{"compound": "O24Sn3Sr8Zr5", "space_group": "Pm-3m, cubic", "method": "ML-r2SCAN meta-GGA", "clamped-ion dielectric permittivity ε(∞)": 4.0}